Rough figures, taken from calculations and perturbed at random

1. 4H-SiC in P63mc, Be at a Si site: approximate HSE06 ε(0/-1) above the valence band maximum 0.69 eV
2. α-Al2O3, nearest-neighbor pair of Zn in place of one Al atom and Ga on the Al site: approximate HSE06 binding energy (positive if they attract) (Ga_Al(0) + Zn_Al(+1) → Ga_Al–Zn_Al(+1)) -0.1 eV
3. HfO2 in Pca21, interstitially diffusing S in charge state +2, polar orthorhombic: approximate HSE06 activation energy for migration (along [0 0 1]) 1.24 eV
4. monoclinic ZrO2, Ga on Zr's site next to Ti on Zr's site: approximate HSE06 equilibrium binding energy at mid-gap 0.41 eV